Machine-learning estimates, not calculations

HfO2 [Pca21], single Re atom replacing Hf as a nearest neighbour of the N-on-O substitution by ML-predicted HSE06 (remark: shallow levels aren't counted) => ε(+1/0) referenced to the valence band edge 3.2 eV
wurtzite ZnO [P63mc], Sr occupying one Zn site and one S atom in place of a host O atom on neighbouring sites by ML-HSE06 => Fermi-level-dependent binding energy at the valence band's top 0.34 eV
Nb [Im-3m], vacancy-mediated Na_Nb (V_Nb partner), bcc by ML-r2SCAN => hopping barrier for long-range diffusion 1.15 eV
InGaZnO4 [P2/m], mobile interstitial W [+1], ordered crystalline by ML-estimated HSE06 => activation energy for migration 1.08 eV
wurtzite AlN, Ga_N-Se_N complex by ML-HSE06 (remark: shallow levels aren't counted) => position of the +2/+1 level above the VBM 1.89 eV
orthorhombic Si2N2O, one Ta atom in place of a host Si atom and the As_O substitutional defect on neighbouring sites by ML-predicted HSE06 (remark: shallow levels aren't counted) => transition level above valence band (+2/+1) 0.5 eV
β-Ga2O3, nearest-neighbour pair of a single C atom replacing O and La on the Ga sublattice by estimated HSE06 (remark: shallow levels aren't counted) => thermodynamic charge transition level (+4/+3) from the valence band 2.05 eV
zinc-blende ZnSe [F-43m], Zn vacancy immediately neighbouring Re substituting for Zn by estimated HSE06 (remark: shallow levels aren't counted) => transition level above valence band (-1/-2) 2.37 eV